Estimated by a model fitted to DFT

Crystal; Method; Remark; Work per unit area to separate the interface into two free surfaces [J m-2]
trigonal Ti3O(0001) on top of NaCl-type PaN(111); ML-estimated r2SCAN+rVV10; -; 3.81
cubic PdCu3(110) on top of trigonal Ag2F(01-11); ML-estimated r2SCAN+rVV10; -; 1.95
Immm RbO(001) on Fd-3m MgAl2O4(110); ML-estimated r2SCAN+rVV10; -; 0.3
orthorhombic HfTe5(010) on top of cubic Si(111); ML-estimated r2SCAN+rVV10; this method failed a lab check: work of separation; 0.89